Values estimated by a neural network for real and hypothetical materials (not simulated directly):

With an ML model of a dielectric-dependent hybrid with spin–orbit coupling, we obtain for NaTaO3/Y0.5Bi0.5Sc0.25In0.75O3 on PrScO3(001) (remark: this method failed a lab check) a ΔEc (Y₀.₅Bi₀.₅Sc₀.₂₅In₀.₇₅O₃ relative to NaTaO₃) of 1.00 eV.
With ML-r²SCAN, we obtain for the Al_Cu–Cu_Al double antisite in orthorhombic Cu₃MgAl₂O₆ (Pmma, orthorhombic) (charge: 0) a ΔE for site exchange of a nearby atom pair of 2.77 eV.
Calculations on monoclinic Na₂Ga₂HfS₄ (C2/m, monoclinic) with ML-r²SCAN yield an electron effective mass m* of 0.49 m_0.
Calculations on the orthorhombic ZnSiN₂(100)/tetragonal CuGaSe₂(110) heterointerface with ML-r2SCAN+rVV10 with HSE06 band edges yield a ΔEv (ZnSiN₂ relative to CuGaSe₂) of -1.63 eV.
Calculations on triclinic Sc₂Pb₃Se₃S₃O₁₈ (P1̄, triclinic) with ML-HSE yield a predicted band gap of 5.43 eV.
With ML-r²SCAN, we obtain for the (001) face of monoclinic TaNpB₂ (P2₁/m, monoclinic) an E_surf of 2.11 J m-2.
With ML-r2SCAN+rVV10 with HSE06 band edges, we obtain for the cubic AgBr(100)/hexagonal BeO(101̄0) heterointerface a ΔEv (AgBr relative to BeO) of 2.57 eV.
Calculations on monolayer ZrNCl on Re(0001) with ML-r2SCAN+rVV10 with HSE06 band edges (remark: this method failed a lab check) yield an n-type Schottky barrier of 0.08 eV.
With ML-r²SCAN, we obtain for orthorhombic BaSn (Cmcm, orthorhombic) (remark: without LO-TO splitting) a maximum zone-center phonon frequency (no LO-TO splitting) of 137 cm⁻¹.
With ML-r2SCAN+rVV10, we obtain for Co(0001) deposited on RuO₂(110) (remark: this method failed a lab check) an interfacial work of separation of 2.59 J m-2.
With ML-r2SCAN with HSE06 band edges, we obtain for Er3Si5 on AlN(0001) (remark: this method failed a lab check; 4f levels left out) an n-type Schottky barrier of 2.59 eV.
With an ML model of a dielectric-dependent hybrid with spin–orbit coupling, we obtain for KNbO3/SrSn0.5Ge0.5O3 on PbTiO3(001) (remark: this method failed a lab check) a ΔEv (KNbO₃ relative to SrSn₀.₅Ge₀.₅O₃) of 0.24 eV.